Machine-learning estimates

SrMo2O7 (space group P21/c), neutral Sr vacancy, Sr-rich | ML-r2SCAN meta-GGA | defect formation energy 11.46 eV
lithium terbium copper telluride (Li₉Tb₂₀Cu₃Te₃₂) (space group #157), V(Te)⁰, Te-rich growth conditions | ML-r2SCAN meta-GGA | defect formation energy 3.76 eV